Learned estimates of DFT results (not simulated directly):

We ran ML-r²SCAN on F in Ni at 550 K and found that its GB segregation free energy is -1.5 eV.
When I in the Al matrix (T = 850 K) is calculated with ML-r²SCAN, the GB segregation free energy is -1.8 eV.
We ran ML-r²SCAN on As in Cu at 400 K and found that its GB segregation free energy is -0.6 eV.
When O in Ti at 800 K is calculated with ML-r²SCAN, the GB segregation free energy is -0.1 eV.
We ran ML-r²SCAN on In in the Pd matrix (T = 850 K) and found that its GB segregation free energy is -0.1 eV.
We ran ML-r²SCAN on Pd in the Rh matrix (T = 600 K) and found that its GB segregation free energy is -0.2 eV.
When Ta in the Pd matrix (T = 900 K) is calculated with ML-r²SCAN, the GB segregation free energy is 0.0 eV.
We ran ML-r²SCAN on Ta in the Al matrix (T = 500 K) and found that its GB segregation free energy is -0.3 eV.
When Zr in the Co matrix (T = 500 K) is calculated with ML-r²SCAN, the GB segregation free energy is -1.0 eV.
When Ir in the Ni matrix (T = 700 K) is calculated with ML-r²SCAN, the GB segregation free energy is -0.2 eV.
We ran ML-r²SCAN on Zr in the Au matrix (T = 600 K) and found that its GB segregation free energy is -0.2 eV.
When V in the Al matrix (T = 900 K) is calculated with ML-r²SCAN, the GB segregation free energy is -0.2 eV.
When H in Ti at 850 K is calculated with ML-r²SCAN, the GB segregation free energy is 0.0 eV.
When Cl in the Mo matrix (T = 600 K) is calculated with ML-r²SCAN, the GB segregation free energy is -2.2 eV.
When Sr in the Pd matrix (T = 550 K) is calculated with ML-r²SCAN, the GB segregation free energy is -1.1 eV.
When I in the Al matrix (T = 400 K) is calculated with ML-r²SCAN, the GB segregation free energy is -1.8 eV.